Estimated by a model fitted to DFT

According to ML-hybrid DFT (HSE06), the complex formed by selenium replacing sulfur and germanium replacing molybdenum in 2H-molybdenum disulfide has a pair binding energy (Ge_{Mo}⁻ + Se_{S}⁰ → (Ge_{Mo}-Se_{S})⁻, > 0 is attractive) of -0.03 eV.
At the surrogate DFT (r2SCAN) level, bromine hopping between interstitial positions in garnet YAG (singly negative) shows a migration barrier of 1.09 eV.
At the ML-hybrid DFT (HSE06) level, the complex formed by hydrogen in an interstitial position and zirconium replacing gallium in gallium nitride shows a pair binding energy (Zr_{Ga}⁺ + H_{i}⁻ → (Zr_{Ga}-H_{i})⁰, > 0 is attractive) of 1.21 eV.
At the ML-predicted hybrid DFT (HSE06) level, a vacancy of Al next to interstitial C in wurtzite AlN in P63mc shows a pair binding energy (V_{Al}⁰ + C_{i}⁺ → (V_{Al}-C_{i})⁺, > 0 is attractive) of 5.99 eV.
According to ML-hybrid DFT (HSE06), the complex formed by strontium replacing zinc and magnesium replacing zinc in zinc blende ZnS has a pair binding energy (EF = Ev + Eg/2, > 0 is attractive) of 0.02 eV.
According to surrogate hybrid DFT (HSE06), the complex formed by chlorine in an interstitial position and arsenic replacing selenium in 2H-tungsten diselenide has a pair binding energy (p-type limit, EF = Ev, > 0 is attractive) of 0.66 eV.
According to ML-estimated hybrid DFT (HSE06), the complex formed by tantalum replacing aluminum and manganese replacing aluminum in theta-alumina in No. 12 has a pair binding energy (Mn_{Al}⁻ + Ta_{Al}²⁺ → (Mn_{Al}-Ta_{Al})⁺, > 0 is attractive) of 1.35 eV.
According to ML-DFT (r2SCAN), Pt migration by the interstitial mechanism in CdTe in F-43m (zinc-blende, charge 0) has a migration barrier of 0.65 eV.
According to surrogate hybrid DFT (HSE06), the complex formed by silicon replacing arsenic and lanthanum replacing gallium in gallium arsenide has a pair binding energy (neutral pair from neutral constituents, > 0 is attractive) of 0.17 eV.
At the ML-hybrid DFT (HSE06) level, the complex formed by tellurium replacing oxygen and nitrogen replacing oxygen in monoclinic zirconia (remark: shallow levels aren't counted) shows an ε(3+/5+) − Ev of 1.22 eV.
At the estimated hybrid DFT (HSE06) level, the complex formed by chromium in an interstitial position and fluorine replacing oxygen in HZO in No. 7 (ordered alloy phase) shows a pair binding energy (Fermi level at the host's own trapped hole's level, > 0 is attractive) of -1.09 eV.
At the ML-predicted hybrid DFT (HSE06) level, the complex formed by sulfur replacing oxygen and aluminum replacing germanium in α-quartz germanium dioxide in No. 152 (remark: shallow levels aren't counted) shows an ε(+/3+) − Ev of 1.28 eV.
According to ML-predicted hybrid DFT (HSE06), the complex formed by hydrogen in an interstitial position and palladium replacing silicon in zinc blende silicon carbide has a pair binding energy (EF = Ev + Eg/2, > 0 is attractive) of 1.67 eV.
At the estimated hybrid DFT (HSE06) level, the complex formed by nitrogen replacing fluorine and manganese replacing calcium in calcium fluoride in No. 225 shows a pair binding energy (Mn_{Ca}⁰ + N_{F}⁻ → (Mn_{Ca}-N_{F})⁻, > 0 is attractive) of 1.58 eV.
At the ML-estimated DFT (r2SCAN) level, migration of the Sr_{Y}–V_{Y} pair in rhombohedral yttrium oxyfluoride (net charge -4) shows a migration barrier of 2.94 eV.
According to ML-hybrid DFT (HSE06), the complex formed by the gallium vacancy and calcium replacing gallium in monoclinic gallium oxide (remark: shallow levels aren't counted) has an ε(+/2+) − Ev of 0.67 eV.
According to surrogate hybrid DFT (HSE06), Ag on Si's site next to Be on Si's site in β-Si3N4 in P63/m (remark: shallow levels aren't counted) has an ε(-/0) − Ev of 0.9 eV.
At the ML-estimated hybrid DFT (HSE06) level, the complex formed by chromium in an interstitial position and silicon replacing zinc in IGZO in No. 10 (ordered alloy phase) (remark: shallow levels aren't counted) shows an Ec − ε(4+/5+) of 2.11 eV.
At the ML-hybrid DFT (HSE06) level, the complex formed by iron in an interstitial position and cadmium replacing lanthanum in A-lanthanum oxide (remark: shallow levels aren't counted) shows an ε(2+/3+) − Ev of 1.13 eV.
According to ML-hybrid DFT (HSE06), the complex formed by silicon replacing tin and antimony replacing tin in rutile tin dioxide has a pair binding energy (p-type limit, EF = Ev, > 0 is attractive) of -0.21 eV.
At the ML-hybrid DFT (HSE06) level, interstitial Cl next to interstitial H in zinc-blende AlAs in F-43m shows a pair binding energy (EF = Ev + Eg/2, > 0 is attractive) of 1.13 eV.
According to estimated hybrid DFT (HSE06), the complex formed by tantalum replacing titanium and hafnium replacing titanium in rutile titanium dioxide has a pair binding energy (Hf_{Ti}⁰ + Ta_{Ti}⁺ → (Hf_{Ti}-Ta_{Ti})⁺, > 0 is attractive) of -0.02 eV.
According to ML-estimated DFT (r2SCAN), migration of the Zn_{Nb}–V_{Nb} pair in niobium has a migration barrier of 1.02 eV.
According to ML-estimated hybrid DFT (HSE06), the complex formed by lutetium replacing strontium and aluminum replacing titanium in antiferrodistortive strontium titanate has a pair binding energy (neutral pair from neutral constituents, > 0 is attractive) of 2.97 eV.
According to surrogate hybrid DFT (HSE06), Lu on Hf's site next to W on Hf's site in HfO2 in Pca21 has a pair binding energy (Lu_{Hf}⁻ + W_{Hf}⁰ → (Lu_{Hf}-W_{Hf})⁻, > 0 is attractive) of 0.06 eV.
At the estimated hybrid DFT (HSE06) level, Ca on In's site next to W on In's site in bixbyite In2O3 in Ia-3 shows a pair binding energy (EF = Ev + Eg/2, > 0 is attractive) of 1.35 eV.
According to ML-hybrid DFT (HSE06), Re on Si's site next to interstitial Li in alpha-quartz SiO2 in P3221 has a pair binding energy (Re_{Si}⁺ + Li_{i}⁺ → (Re_{Si}-Li_{i})²⁺, > 0 is attractive) of -0.95 eV.
At the surrogate hybrid DFT (HSE06) level, the complex formed by the oxygen vacancy and niobium replacing zinc in zinc oxide (remark: shallow levels aren't counted) shows an ε(+/2+) − Ev of 1.92 eV.
According to ML-predicted hybrid DFT (HSE06), the complex formed by tungsten replacing silicon and titanium replacing hafnium in zircon-type hafnium silicate (remark: shallow levels aren't counted) has an Ec − ε(4-/3-) of 0.21 eV.
According to estimated DFT (r2SCAN), migration of the As_{Ti}–V_{Ti} pair in hcp titanium has a migration barrier of 0.92 eV.
At the ML-predicted hybrid DFT (HSE06) level, the complex formed by nickel in an interstitial position and a lattice vacancy in silicon (remark: shallow levels aren't counted) shows an Ec − ε(2-/-) of 0.17 eV.
At the ML-hybrid DFT (HSE06) level, the complex formed by copper in an interstitial position and scandium replacing cerium in ceria (CeO2) in No. 225 shows a pair binding energy (Sc_{Ce}⁰ + Cu_{i}²⁺ → (Sc_{Ce}-Cu_{i})²⁺, > 0 is attractive) of 1.08 eV.